Properties predicted by machine learning for materials that may not exist (not simulated directly).

| formula | symmetry | functional | unscreened plasma energy of free electrons [eV] |
|---|---|---|---|
| Sr6Co10Ni5Bi6Pt15 | No. 82 | ML-r2SCAN | 2.48 |
| Pd2Ta9S6 | No. 189 | ML-r2SCAN | 1.70 |
| W5MnC6 | No. 189 | ML-r2SCAN | 3.27 |
| Ba2Sc2Sb2S | I4/mmm | ML-r²SCAN+rVV10 | 2.16 |
| Pt6Au5Zn | No. 71 | ML-r2SCAN | 6.01 |
| SrIn3 | No. 166 | ML-r2SCAN | 4.49 |
| Y5Re2C7 | No. 65 | ML-r2SCAN | 2.33 |
| Y3Ga | No. 71 | ML-r2SCAN | 3.25 |
| ScHf3Mo2 | No. 189 | ML-r2SCAN | 3.26 |
| LaRu2Sn2B | P4/mmm | ML-r2SCAN | 3.56 |
| Hf4TiSnC4 | No. 186 | ML-r2SCAN | 3.85 |
| YMnNiGe2 | No. 119 | ML-r2SCAN | 3.53 |